* CuZrSbO5 (space group R-3, rhombohedral): ML-r2SCAN+U and HSE06 high-frequency dielectric constant 4.2
* Dy2TeSe2 (space group Immm, orthorhombic): ML-r2SCAN r2SCAN electronic dielectric constant 6.8
* Bi2GeTe4 (space group R-3m, rhombohedral): ML-r2SCAN and r2SCAN+rVV10 high-frequency dielectric constant 30
* KZn4(BO3)3 (space group Cmc21): ML-r2SCAN and r2SCAN+rVV10 high-frequency dielectric constant 2.9
* LiBe2GaSe4 (space group Pmn21, orthorhombic): ML-r2SCAN r2SCAN electronic dielectric constant 5.6
* AgHAsO3 (space group P21/c, monoclinic): ML-HSE06 high-frequency dielectric constant 3.4
* uranyl bromide (space group Pnma, orthorhombic): ML-HSE06 high-frequency dielectric constant 4.0
* TaLuO4 (space group I41/amd, tetragonal): ML-r2SCAN and HSE06 high-frequency dielectric constant 4.0
* Be6Cu4Ge5O20 (space group I41/amd, tetragonal): ML-HSE06 high-frequency dielectric constant 3.4
* Sr2SnO3F2 (space group Pnma, orthorhombic): ML-HSE06 high-frequency dielectric constant 2.9
* ordered Cs0.75Li0.25Pb (space group Cmcm, orthorhombic): ML-HSE06 high-frequency dielectric constant 9
* LaAlH6 (space group R-3m, rhombohedral): ML-r2SCAN and HSE06 high-frequency dielectric constant 5.3
* AgCdAlF6 (space group P-31c): ML-r2SCAN and HSE06 high-frequency dielectric constant 2.2
* Ba7Be2Sn3N10 (space group Cmce, orthorhombic): ML-r2SCAN r2SCAN electronic dielectric constant 6.1
* Cs2GeSiS4 (space group Pmn21, orthorhombic): ML-HSE06 high-frequency dielectric constant 4.0
* BAs3N (space group P312): ML-r2SCAN and HSE06 high-frequency dielectric constant 8
* GdAlIn2O6 (space group Pmm2, orthorhombic): ML-HSE06 high-frequency dielectric constant 3.9
* Er(NO3)3 (space group P21/c, monoclinic): ML-r2SCAN r2SCAN electronic dielectric constant 2.6
* Sb2O3 (space group P21): ML-r2SCAN and r2SCAN+rVV10 high-frequency dielectric constant 4.6
* Na6UO6 (space group R-3m): ML-r2SCAN high-frequency dielectric constant 2.9
* As2Te2Se (space group R-3m, rhombohedral): ML-HSE06 high-frequency dielectric constant 30
* BaFe2O4 (space group I41/a): ML-r2SCAN r2SCAN electronic dielectric constant 4.6
* LiIn2AsW2O12 (space group P21, monoclinic): ML-r2SCAN r2SCAN electronic dielectric constant 4.4
* Li6V4Ag2Pd2O15 (space group P21): ML-r2SCAN+U and HSE06 high-frequency dielectric constant 4.3
* Sr2ZrMoO6 (space group R3, rhombohedral): ML-r2SCAN+U and HSE06 high-frequency dielectric constant 4.8
* α-BaSn(PO4)2: ML-r2SCAN r2SCAN electronic dielectric constant 2.8
* ZnCd2Co3Ag6F18 (space group P21/c): ML-PBEsol+U high-frequency dielectric constant 3.2
* Na8TiO6 (space group I-4, tetragonal): ML-HSE06 high-frequency dielectric constant 2.6
* RbPuSnSe3 (space group P21/m, monoclinic): ML-r2SCAN and r2SCAN+rVV10 high-frequency dielectric constant 6.5
* BiAgSnO4 (space group P4/nmm, tetragonal): ML-r2SCAN r2SCAN electronic dielectric constant 5.4
* Sr3SbN (space group P63/mmc, hexagonal): ML-HSE06 high-frequency dielectric constant 7.9
* NiLa2S4 (space group I41/acd): ML-r2SCAN high-frequency dielectric constant 8